Estimates, from a fitted model

# ML-estimated Young's modulus E [GPa]; ML-estimated energy of formation [eV per atom]; ML-estimated bulk modulus [GPa]; ML-estimated point of fusion [K]
Y12Si11Ge2 = 160, -0.9, 93, 2000
C₄NNb₃Zr₂ = 450, -1.0, 260, 3200
La₀.₂Bi₂.₈TaO₇ = 110, -2.0, 85, 1500
RuSi₂ (Pmmn) = 280, -0.50, 198, 1800
Cu₀.₉₂Ni₀.₀₈ = 150, 0.00, 145, 1200
Zn₁₂₆Co₁₃ = 120, -0.10, 95, 880
Ti0.91Zr0.09N = 450, -1.8, 294, 3000
I₂O₇ = 58, -0.14, 28.2, 460
YbH1.98S0.02 = 78, -0.70, 49.1, 1200
LiMg₂O₄ = 150, -2.2, 101, 1400
Sc₂SrAl₂O₇ = 240, -3.6, 163, 2100
CaCo₀.₈₉₉Rh₀.₅₇Ni₀.₃₉₁As₂ (I4/mmm) = 110, -0.71, 75, 1300
BNbAlC = 350, -0.54, 199, 2300
Ta₀.₉Ti₀.₁ = 170, -0.03, 187, 2800
Ti₀.₈Al₀.₂N = 460, -1.7, 288, 2800
MnNi₀.₄₃V₀.₅₇Ge = 190, -0.33, 128, 1300
ordered ZrGe₀.₅Sn₀.₅ = 160, -0.8, 117, 2000
InW3N = 290, 0.01, 259, 2000
NiB₂ = 290, -0.15, 241, 1700
BaFe₁.₄Mo₀.₆As₂ = 100, -0.63, 70, 1600
Fe₂InGa₂ = 130, -0.12, 100, 1100
Sm2Hf2O7 = 240, -3.8, 175, 2600
SrBaSn = 36, -0.70, 25.6, 1500
Ni₀.₉₈Co₀.₀₂ = 220, -0.01, 191, 1700